Output of a DFT surrogate.

- Ba2CaAl2As4 [C2/m], C_Ca defect: ML-r²SCAN+rVV10 with HSE06 band edges (remark: further charges may be stable) (+/0) donor level above the valence band 0.28 eV
- amorphous Bi2O3-B2O3 (44 mol% B2O3, balance Bi2O3): ML-r²SCAN+rVV10 (remark: a learned potential made the glass) mass per unit volume 6.81 g cm⁻³
- (01-1)-oriented La3ScIn4I24 surface [P1]: ML-r²SCAN ionization potential 6.63 eV
- barium stannate/calcium hafnate interface, coherently strained to (001)-oriented Sr0.5Pb0.5Zr0.75Ge0.25O3: an ML model of a dielectric-dependent hybrid + spin-orbit coupling (remark: this method failed a lab check) valence-band edge of BaSnO3 above that of CaHfO3 -0.29 eV
- Co2Al9(101) deposited on magnesium fluoride (100): ML-r²SCAN+rVV10 (remark: this method failed a lab check) interface separation energy 0.56 J/m²
- MgIn on GaN(0001): ML-r²SCAN with HSE06 band edges (remark: this method failed a lab check) n-type barrier height 1.22 eV
- calcium telluride (CaTe) [Fm-3m], Cl_Te defect: ML-DD-RSH-CAM (remark: further charges may be stable) (+/0) donor level above the valence band 2.59 eV
- Ag2Sr4O11 [P21/c]: ML-r²SCAN elastic shear modulus 35.7 GPa
- amorphous Si47B53 at 2.215 g/cm³: ML-r²SCAN+rVV10 (remark: a learned potential made the glass) Young's modulus 149 GPa
- amorphous Bi2O3-Ga2O3 (42 mol% Ga2O3, balance Bi2O3): ML-r²SCAN+rVV10 (remark: a learned potential made the glass) Young's modulus 55 GPa
- amorphous SiO2-B2O3-MgO (molar ratio 73.8:19:7.1): ML-r²SCAN with HSE06's shift (remark: a learned potential made the glass; this method failed a lab check) estimated Tauc bandgap Eg 7.73 eV
- CsRb3Ag2N2 [Pm]: ML-r²SCAN+rVV10 CBM effective mass 0.48 mₑ